{"formula": "ZrCr₂ on top of β-Ga₂O₃ (-201)", "xc": "ML-r2SCAN with HSE06 band edges", "remark": "this method failed a lab check", "φ_Bn [eV]": -0.10}
{"formula": "SrNi(10-10) surface", "sg": "P6₃/mmc", "xc": "ML-BEEF-vdW, on RPBE's structures", "ΔE_OH* (BEEF-vdW) [eV]": -1.96}